Output of a DFT surrogate (not simulated directly).

Cu2CdSnS4(001) on Lu2O3(100)
functional: ML-r²SCAN+rVV10 with HSE06 band edges
valence band step from Lu2O3 to Cu2CdSnS4: 1.96 eV